Machine-learning estimates, not calculations

We ran ML-predicted r2SCAN+rVV10 on sulvanite-type Cu3VSe4(100) covered by cubic CoAl(100) (remark: this method failed a lab check: work of separation) and found that its work of separation (WoS) is 2.8 J/m².

We ran ML-predicted r2SCAN+rVV10 on Fm-3m AcH2(110) on P63/mmc Ti3Al(0001) and found that its work of separation (WoS) is 1.72 J/m².

We ran ML-predicted r2SCAN+rVV10 on trirutile Bi2MgO6(101) covered by rhombohedral ZnPdF6(01-12) and found that its work of separation (WoS) is 0.79 J/m².

We ran ML-predicted r2SCAN+rVV10 on Sr(111) in contact with C40-structured TaSi2(10−11) (remark: this method has passed no lab check, and failed one on pairs that react) and found that its interfacial cleavage energy is 1.98 J/m².